Task: estimate the ML-r²SCAN+rVV10 with HSE06 band edges result for monolayer PdSe2 on Fe(110) (remark: this method failed a lab check).
Answer: electron barrier 1.1 eV

Task: estimate the ML-r²SCAN+rVV10 with HSE06 band edges result for MoS2 monolayer on a HfSiS electrode (remark: this method failed a lab check).
Answer: electron barrier 0.7 eV

Task: estimate the ML-r²SCAN+rVV10 with HSE06 band edges result for WSSe monolayer (S side down) on a CoSi2 (111) electrode (remark: this method failed a lab check).
Answer: electron barrier 1.1 eV

Q: What does ML-r²SCAN+rVV10 with HSE06 band edges give for PtS2 monolayer on a Ni (111) electrode (remark: this method failed a lab check)?
A: The electron barrier is 1.2 eV.

Task: estimate the ML-r²SCAN+rVV10 with HSE06 band edges result for Sb2Te3 monolayer on an Ag (110) electrode (remark: this method failed a lab check).
Answer: electron barrier -0.3 eV

Task: estimate the ML-r²SCAN+rVV10 with HSE06 band edges result for BiOBr monolayer on a Pb (100) electrode (remark: this method failed a lab check).
Answer: electron barrier -0.4 eV

Q: What does ML-r²SCAN+rVV10 with HSE06 band edges give for monolayer WSi2N4 on Ni(111) (remark: this method failed a lab check)?
A: The electron barrier is 0.8 eV.

Q: What does ML-r²SCAN+rVV10 with HSE06 band edges give for monolayer GeSe on Ti(0001) (remark: this method failed a lab check)?
A: The electron barrier is 1.1 eV.